Estimates from a network trained on simulations for possibly hypothetical materials (not calculations):

Sulfur vacancy diffusion in spinel mercury chromium sulfide (ion charge: -2, path: the easiest) was studied in ML-HSE06 on a learned potential's paths, where its migration barrier equals 1.08 eV. Within ML-r²SCAN on a learned potential's paths, barium vacancy diffusion in tetragonal Ba2Au3GaGe4 (No. 115) (path: the easiest) is found to have a migration barrier of 2.29 eV.